Estimates for ideal, clean interfaces

Compound & Theory & Remark & Work of separation per unit area [J m-2] \\
\hline
Cmcm V$_2$B$_3$ (010)/Pa$\bar{3}$ PdAs$_2$ (110) interface & ML-predicted r2SCAN+rVV10 & - & 3.39 \\
I$\bar{4}$2m Cu$_2$ZnGeSe$_4$ (101)/Fm$\bar{3}$m LiBr (100) interface & ML-predicted r2SCAN+rVV10 & - & 0.2 \\
Pnma MoGe$_2$ (001)/C2/c BiVO$_4$ (110) interface & ML-predicted r2SCAN+rVV10 & this method failed a lab check: work of separation & 1.46 \\
P4$_1$2$_1$2 SiO$_2$ (100)/Fm$\bar{3}$m PrN (100) interface & ML-predicted r2SCAN+rVV10 & - & 2.24 \\
P6$_3$/mmc Dy (0001)/I4/mmm SrGa$_4$ (112) interface & ML-predicted r2SCAN+rVV10 & - & 2.1 \\
R$\bar{3}$m CaCN$_2$ (01$\bar{1}$2)/Pna2$_1$ LiB$_3$O$_5$ (100) interface & ML-predicted r2SCAN+rVV10 & - & 1.07 \\
P63/mmc TiSe(10-10) on Fm-3m Co2MnGa(110) & ML-predicted r2SCAN+rVV10 & - & 2.07 \\
Fm$\bar{3}$m HfN (100)/Pm$\bar{3}$n V$_3$Si (100) interface & ML-predicted r2SCAN+rVV10 & - & 3.67 \\
Im-3m Na(110) on Imma Zn2SnO4(001) [spinel (100)] & ML-predicted r2SCAN+rVV10 & this method failed a lab check: work of separation & 1.39 \\
P6/mmm SrPd$_5$ (10$\bar{1}$0)/I4$_1$/amd Mo$_2$N (001) interface & ML-predicted r2SCAN+rVV10 & - & 3.27 \\
R-3m PtCoO2(0001) on Cmcm ZrSi(001) & ML-predicted r2SCAN+rVV10 & - & 5.83 \\
C2/c ZrMo$_2$O$_8$ (001)/Im$\bar{3}$ IrP$_3$ (110) interface & ML-predicted r2SCAN+rVV10 & - & 1 \\